Surrogate-model predictions

According to ML-estimated r²SCAN+rVV10, the interface between La(001) and ruthenium diboride-type RuB2(210) (remark: this method has passed no lab check, and failed one on pairs that react) has an interfacial cleavage energy of 3.07 J m-2.

At the ML-estimated r²SCAN+rVV10 level, the Hf(0001)/BiTaO4(010) interface (remark: this method failed a lab check: work of separation) shows a work of separation (WoS) of 2.28 J m-2.

At the ML-estimated r²SCAN+rVV10 level, the AlTi4N3(0001)/PbSe(111) interface (remark: this method failed a lab check: work of separation) shows a work of separation (WoS) of 2.51 J m-2.

At the ML-estimated r²SCAN+rVV10 level, Im-3m Cs(110) on Fd-3m ZrW2(110) shows a work of separation (WoS) of 0.9 J m-2.

According to ML-estimated r²SCAN+rVV10, the HfSi(001)/Ta2N(10-10) interface has a work of separation (WoS) of 2.98 J m-2.

According to ML-estimated r²SCAN+rVV10, the PdCu3(110)/TbMg(100) interface has a work of separation (WoS) of 3.37 J m-2.

According to ML-estimated r²SCAN+rVV10, the Tc(0001)/Ru2Si(100) interface has a work of separation (WoS) of 4.86 J m-2.

At the ML-estimated r²SCAN+rVV10 level, the FePd(101)/Mo3Si(111) interface shows a work of separation (WoS) of 3.95 J m-2.

According to ML-estimated r²SCAN+rVV10, the Cu(100)/Pd7Se2(001) interface has a work of separation (WoS) of 2.85 J m-2.

According to ML-estimated r²SCAN+rVV10, the VH2(110)/Yb(110) interface has a work of separation (WoS) of 1.75 J m-2.

At the ML-estimated r²SCAN+rVV10 level, Rh(111) on PdSi(111) (MnP structure) (remark: this method has passed no lab check, and failed one on pairs that react) shows an interfacial cleavage energy of 3.97 J m-2.

At the ML-estimated r²SCAN+rVV10 level, the B13C2(01-12)/ZnGa2O4(111) interface (remark: this method failed a lab check: work of separation) shows a work of separation (WoS) of 3.95 J m-2.

According to ML-estimated r²SCAN+rVV10, the Ni3P(110)/TiAlN2(001) [rock salt (100)] interface has a work of separation (WoS) of 3.06 J m-2.

At the ML-estimated r²SCAN+rVV10 level, AgMg(110) on TiSi2(111) (C49 structure) (remark: this method has passed no lab check, and failed one on pairs that react) shows an interfacial cleavage energy of 1.77 J m-2.

At the ML-estimated r²SCAN+rVV10 level, the Ti2C(111)/ZnGa2O4(111) interface (remark: this method failed a lab check: work of separation) shows a work of separation (WoS) of 4 J m-2.

At the ML-estimated r²SCAN+rVV10 level, the Ni(100)/hexagonal Co(10-11) interface shows a work of separation (WoS) of 4.61 J m-2.

At the ML-estimated r²SCAN+rVV10 level, the CdSiAs2(110)/AlO2H(100) interface shows a work of separation (WoS) of 0.5 J m-2.

At the ML-estimated r²SCAN+rVV10 level, P63/mmc Ta4AlC3(0001) on Pm-3m CsPbBr3(100) (remark: this method failed a lab check: work of separation) shows a work of separation (WoS) of 1.51 J m-2.

According to ML-estimated r²SCAN+rVV10, the interface between Au(111) and antifluorite-type Li2O(110) (remark: this method failed a lab check: a work of adhesion's change between two substrates) has an interfacial cleavage energy of 0.91 J m-2.

According to ML-estimated r²SCAN+rVV10, the SiGe(110)/SnO2(110) interface has a work of separation (WoS) of 2.23 J m-2.

According to ML-estimated r²SCAN+rVV10, Pm-3m PaIr3(111) on Pmc21 ScAlN2(100) [wurtzite (11-20)] (remark: this method failed a lab check: work of separation) has a work of separation (WoS) of 2.85 J m-2.

At the ML-estimated r²SCAN+rVV10 level, the orthorhombic SrZrO3(010)/BaO2(001) interface shows a work of separation (WoS) of 0.78 J m-2.

According to ML-estimated r²SCAN+rVV10, the TaMoN(001)/CuSe2(101) interface has a work of separation (WoS) of 1.47 J m-2.

At the ML-estimated r²SCAN+rVV10 level, I4/mcm W5Si3(101) on P3221 SiO2(10-10) (remark: this method failed a lab check: work of separation) shows a work of separation (WoS) of 2.92 J m-2.